Surrogate-model predictions

α-Al2O3, Be_Al-Lu_Al complex / ML-HSE06 (remark: shallow levels aren't counted) / 0/-1 charge-state transition energy above the VBM 1.39 eV
Cu2O (Pn-3m), first-neighbour pair formed by Sc substituting for Cu and Na on the Cu sublattice / ML-estimated HSE06 / stabilization energy of the pair in Na_Cu(0) + Sc_Cu(+2) → Na_Cu–Sc_Cu(+2) 0.25 eV
tetragonal SrTiO3, Li at a site normally held by Ti adjacent to the Sc_Ti substitutional defect / estimated HSE06 (remark: shallow levels aren't counted) / transition level above valence band (-1/-2) 0.56 eV
2H-WSe2 (P63/mmc), Cd on W's site next to Ti on W's site / surrogate HSE06 / binding energy (positive if they attract) (Cd_W(-1) + Ti_W(-1) → Cd_W–Ti_W(-2)) 0.09 eV
beta-Ga2O3 (C2/m), first-neighbour pair formed by substitutional Mo on the Ga site and the Sn-on-Ga substitution / ML-HSE06 / binding energy for Mo_Ga(+1) + Sn_Ga(+1) → Mo_Ga–Sn_Ga(+2) -0.37 eV
baddeleyite-type HfO2, Sc_Hf-Ta_Hf complex / ML-HSE06 (remark: shallow levels aren't counted) / ε(0/-1) above the valence band maximum 4.79 eV
Sc2O3 (Ia-3), S atom at an interstitial site, q = 0, bixbyite / surrogate HSE06 / kinetic barrier to long-range diffusion 1.43 eV
wurtzite AlN, nearest-neighbour configuration of the Si-on-N substitution and substitutional Ca on the Al site / ML-predicted HSE06 / binding energy (positive if they attract) (Ca_Al(+1) + Si_N(+3) → Ca_Al–Si_N(+4)) 4.03 eV
BAs (F-43m), interstitially diffusing Au in charge state -1, zinc-blende / surrogate r2SCAN / migration energy 1.26 eV
SiC (P63mc), -2 state of the Au_Si-V_Si pair, 4H / ML-r2SCAN / rate-limiting migration barrier 3.47 eV
InGaZnO4 (P2/m), Be_Zn-Si_Ga complex, an ordered alloy / surrogate HSE06 / charge-conserving binding energy for Be_Zn(0) + Si_Ga(+1) → Be_Zn–Si_Ga(+1) 0.07 eV
B4 ZnO, F atom at an interstitial site beside Sn replacing a Zn atom / ML-estimated HSE06 / charge-conserving binding energy for Sn_Zn(+2) + F_i(-1) → Sn_Zn–F_i(+1) 1.2 eV